Hf2TiNi4Sb4 (I-42m), Se_Sb, at the defect's most favorable μ limit; ML-r²SCAN+rVV10 with HSE06 band edges (remark: further charges may be stable); defect formation enthalpy with the Fermi energy at midgap 1.11 eV
YZrSr6 (P4/mmm); ML-DFT (PBEsol); electrical resistivity at 300 K 78 uOhm cm
interface between Zn(0001) and ilmenite-structured ZnTiO3(0001); ML-r²SCAN+rVV10 with HSE06 band edges; φ_Bn 1.72 eV
amorphous silicon aluminum oxynitride (Si0.71Al0.29O0.928N0.618); ML-DFT (r2SCAN) (remark: a learned potential made the glass); energy of formation -2.13 eV/atom
TiAuIn (R3m), temperature: 300; ML-DFT (r2SCAN); average lattice thermal conductivity κ_L at 300 K without isotope scattering (Boltzmann transport equation, r2SCAN) 7.5 W/(m·K)
Si(001) with a ZrRh3 overlayer, with Sb segregated at the interface; ML-r²SCAN with HSE06 band edges (remark: this method failed a lab check); φ_Bn 0.48 eV
Bi2Se3(0001) with an Al(110) overlayer; ML-r²SCAN+rVV10 with HSE06 band edges (remark: this method failed a lab check); φ_Bn -0.89 eV
Fr4CsKMg4H14 (P1); ML-DFT (r2SCAN); valence-band hole effective mass 1.87 m_e
(110) Zr2Si surface (I4/mcm); ML-DFT (PBEsol); surface energy σ 2.44 J m⁻²
Cd3TeS2 (Fdd2); ML-r²SCAN and r²SCAN+rVV10; static dielectric constant 9.8
Cs3Bi2(CO3)3I (C2/m); ML-DFT (r2SCAN); electron effective mass m* 1.11 m_e
(10-17) KGdTeSe surface (R3m); ML-r²SCAN+rVV10; ionization potential 4.49 eV